{"formula": "Nb2Se3 deposited on BAs(001)", "xc": "ML-r2SCAN meta-GGA", "energy per unit interface area [J m⁻²]": 0.89}
{"formula": "Ti3Rh5 deposited on GaN(10-10)", "xc": "ML-r2SCAN meta-GGA", "energy per unit interface area [J m⁻²]": 1.26}
{"formula": "Ti5Si3 deposited on β-Ga2O3(-201)", "xc": "ML-r2SCAN meta-GGA", "energy per unit interface area [J m⁻²]": -2.19}
{"formula": "Sc3Si5 deposited on BeTe(001)", "xc": "ML-r2SCAN meta-GGA", "energy per unit interface area [J m⁻²]": 0.20}
{"formula": "HfZn2 deposited on ZnTe(001)", "xc": "ML-r2SCAN meta-GGA", "energy per unit interface area [J m⁻²]": 0.68}
{"formula": "CrB deposited on BeTe(001)", "xc": "ML-r2SCAN meta-GGA", "energy per unit interface area [J m⁻²]": 2.54}
{"formula": "Pt3Sn deposited on Si(111), with segregated Er", "xc": "ML-r2SCAN meta-GGA", "energy per unit interface area [J m⁻²]": -1.49}
{"formula": "NiZn deposited on GaAs(001)", "xc": "ML-r2SCAN meta-GGA", "energy per unit interface area [J m⁻²]": 0.99}
{"formula": "NbSn2 deposited on diamond(001)", "xc": "ML-r2SCAN meta-GGA", "energy per unit interface area [J m⁻²]": 4.30}
{"formula": "V3Sn deposited on InAlAs2(001)", "xc": "ML-r2SCAN meta-GGA", "energy per unit interface area [J m⁻²]": 0.62}
{"formula": "NbNi3 deposited on AlN(000-1)", "xc": "ML-r2SCAN meta-GGA", "energy per unit interface area [J m⁻²]": 2.45}
{"formula": "Er3Si5 on diamond(001)", "xc": "ML-r2SCAN meta-GGA", "energy per unit interface area [J m⁻²]": 3.60}
{"formula": "ScGe deposited on GaAs(001)", "xc": "ML-r2SCAN meta-GGA", "energy per unit interface area [J m⁻²]": -0.26}
{"formula": "V3Si deposited on InAlP2(110)", "xc": "ML-r2SCAN meta-GGA", "energy per unit interface area [J m⁻²]": 0.70}
{"formula": "NbPd3 deposited on AlGaAs2(110)", "xc": "ML-r2SCAN meta-GGA", "energy per unit interface area [J m⁻²]": 0.54}
{"formula": "ScSe deposited on 3C-SiC(001)", "xc": "ML-r2SCAN meta-GGA", "energy per unit interface area [J m⁻²]": 1.56}
{"formula": "RuO2 on GaN(000-1)", "xc": "ML-r2SCAN meta-GGA", "energy per unit interface area [J m⁻²]": -1.10}
{"formula": "Be4B deposited on GaN(000-1)", "xc": "ML-r2SCAN meta-GGA", "energy per unit interface area [J m⁻²]": -0.20}
{"formula": "VPd3 on CdS(0001)", "xc": "ML-r2SCAN meta-GGA", "energy per unit interface area [J m⁻²]": 0.64}
{"formula": "Mo3Ga deposited on InGaAs2(110)", "xc": "ML-r2SCAN meta-GGA", "energy per unit interface area [J m⁻²]": 1.47}
{"formula": "Yb3Si5 deposited on SiGe(001)", "xc": "ML-r2SCAN meta-GGA", "energy per unit interface area [J m⁻²]": 0.80}
{"formula": "LaGa2 deposited on Ga2AsSb(001)", "xc": "ML-r2SCAN meta-GGA", "energy per unit interface area [J m⁻²]": 0.14}
{"formula": "NiSb deposited on 4H-SiC(000-1)", "xc": "ML-r2SCAN meta-GGA", "energy per unit interface area [J m⁻²]": 1.52}
{"formula": "RuB2 deposited on ZnO(10-10)", "xc": "ML-r2SCAN meta-GGA", "energy per unit interface area [J m⁻²]": 1.33}
{"formula": "Ta3B4 deposited on AlGaN2(000-1)", "xc": "ML-r2SCAN meta-GGA", "energy per unit interface area [J m⁻²]": 1.14}
{"formula": "La2Sb on BeTe(001)", "xc": "ML-r2SCAN meta-GGA", "energy per unit interface area [J m⁻²]": -1.08}
{"formula": "Ta2B deposited on H-terminated diamond(001)", "xc": "ML-r2SCAN meta-GGA", "energy per unit interface area [J m⁻²]": 3.40}
{"formula": "CuTe deposited on CdSe(000-1)", "xc": "ML-r2SCAN meta-GGA", "energy per unit interface area [J m⁻²]": 0.31}
{"formula": "PtSn deposited on 6H-SiC(000-1)", "xc": "ML-r2SCAN meta-GGA", "energy per unit interface area [J m⁻²]": 1.33}
{"formula": "BIn2 deposited on Si(111)", "xc": "ML-r2SCAN meta-GGA", "energy per unit interface area [J m⁻²]": 0.50}
{"formula": "RhBi deposited on SiGe(110)", "xc": "ML-r2SCAN meta-GGA", "energy per unit interface area [J m⁻²]": -0.41}
{"formula": "PtZn deposited on α-Ga2O3(11-20)", "xc": "ML-r2SCAN meta-GGA", "energy per unit interface area [J m⁻²]": 1.50}